ML estimates for possibly hypothetical materials:

Formula	Space group	System	Functional	Remark	Result
indium aluminum arsenide (InAl3As4)	P-43m	substitutional Cr on the Al site	an ML model of the study of a defect (r2SCAN, against HSE06's band edges)	further charges may be stable	defect's formation energy in mid-gap, under the growth that favours it 1.31 eV
Zr4MoIO6	P3m1	-	ML-r2SCAN	-	estimated band gap 0.00 eV
Mg4SiNi9C2	P4/mmm	(103) surface	an ML model of the study of adsorption in HSE06 (starting from r2SCAN's structures)	-	adsorption energy of H by HSE06 -0.89 eV
glassy Sn0.34Ga0.25Zr0.22In0.19O1.78	-	-	ML-r2SCAN+rVV10	a learned potential made the glass	density 6.09 g/cm³
RbAg2SbS4	I-4	-	ML-HSE06+D3	-	estimated band gap 1.55 eV
glassy Zr0.59Hf0.32Al0.09O1.955	-	-	ML-r2SCAN with HSE06's shift	a learned potential made the glass; this method failed a lab check	estimated Tauc gap 5.19 eV
monolayer SnSe2 on TaS2	-	-	ML-r2SCAN+rVV10	-	unrelaxed work of separation 0.25 J/m²
IrAgGaZnDy2	P-6m2	-	ML-r2SCAN, quasi-harmonic to first order	-	mean linear thermal expansion at 300 K by r2SCAN 12.9 10⁻⁶/K
(010)-oriented K3CsB4O8 surface	C2/c	-	ML-r2SCAN	-	ionization potential 4.14 eV
W7SnSi16O48	C2	-	ML-r2SCAN+U	-	estimated band gap 1.76 eV
InCuGe2P4	P-42_1m	T = 300 K	ML-r2SCAN+rVV10	-	isotopically pure lattice thermal conductivity 29.4 W/(m K)
POF3	Ima2	T = 300 K	ML-r2SCAN+rVV10	-	isotopically pure lattice thermal conductivity 1.59 W/(m K)